Neural-network predictions for known or invented materials

We ran ML-hybrid DFT (HSE06) on Mn2ScTaO6 (space group P21/c) and found that its predicted band gap is 4.16 eV.
We ran ML-DFT (r2SCAN) on K on ZnSe(110) and found that its interface energy is -1.89 J/m².
When amorphous GeTeSe (atomic ratio Ge:Te:Se = 26:11:63) is calculated with ML-DFT (r2SCAN) (remark: a learned potential made the glass), the static dielectric constant is 9.2.
We ran ML-DFT (r2SCAN) on the (210) surface plane of CsHg(OCN)₃ (space group Pnma, orthorhombic) and found that its surface energy is 0.11 J/m².